Properties predicted by machine learning for real and hypothetical materials

Calculations on ZrSiS/ML ZrNCl with ML-r2SCAN+rVV10 yield an unrelaxed work of adhesion of 0.2 J/m^2. With ML-HSE06+SOC, we obtain for the junction between Si1−xGex (x = 0.25) and ZnS1−xTex (x = 0.375), strained to GaAs (001) (remark: this method failed a lab check) a valence band lineup (Si0.75Ge0.25 measured from ZnS0.625Te0.375) of 0.5 eV. Calculations on the (20-1) surface of Al3AsSe3 (No. 8) with ML-DFT (r2SCAN) yield an IP of 5.8 eV. Calculations on Ir(001) in contact with Ga2O3(01−12) (corundum structure) with ML-r2SCAN+rVV10 with HSE06 band edges yield an n-type SBH of 1.6 eV. Calculations on Y4Zr3O12 (No. 2) with ML-DFT (r2SCAN) (remark: without LO-TO splitting) yield a maximum zone-center phonon frequency (no LO-TO splitting) of 708 cm-1. With ML-r2SCAN+rVV10, we obtain for MnAg2SnTe2S2 (No. 19) a hole effective mass of 1.1 m_0. With ML-DFT (r2SCAN), we obtain for Rb2SiF6 (rubidium fluorosilicate) (No. 225) an ε(0) of 4.6. With ML-r2SCAN+rVV10 with HSE06 band edges, we obtain for Pb(111) on Li-ended LiAlO2(101) (γ-LiAlO2 structure) an n-type SBH of 2.8 eV. Calculations on SiO2/HfO2 (amorphous, oxide dipole layer with La/Er = 75/25) with ML-DFT (r2SCAN) (remark: a learned potential made the glass; this method failed a lab check; the HfO2 is largely crystalline) yield a shift in threshold voltage of -0.56 V. With an ML model of the study of a defect (r2SCAN, against HSE06's band edges), we obtain for the Cl interstitial in MgSiO3 (magnesium metasilicate) (No. 60) (remark: further charges may be stable) a defect formation energy at mid-gap under the most favorable growth conditions of 3.7 eV. With ML-hybrid DFT (HSE06), we obtain for interstitial Mg in MgZnTe2 (I-42d) (remark: further charges may be stable) a (0/+) charge transition level above the VBM of 2.3 eV. Calculations on C10Li6SrGe4O4 (I41/amd) with ML-hybrid DFT (HSE06) yield an optical dielectric constant of 4.8. With ML-r2SCAN with HSE06 band edges, we obtain for Sb incorporated on the Sn sublattice in ordered ZnSn0.5Si0.5N2 (No. 31) (remark: further charges may be stable) a (0/+) charge transition level above the VBM of 2.4 eV. Calculations on Y3Mg3Cu2Au (No. 189) with ML-DFT (r2SCAN) yield a Drude plasma energy ħΩ_p of 3.9 eV. Calculations on the amorphous ZrO2/Au3Ba interface, with 7 interfacial O atoms per nm² with ML-DFT (r2SCAN) (remark: a learned potential made the glass) yield an unrelaxed W_sep of 2.8 J/m^2. Calculations on amorphous Fe62Al14C24 with ML-DFT (r2SCAN) (remark: a learned potential made the glass) yield a mass density of 6.5 g/cm^3.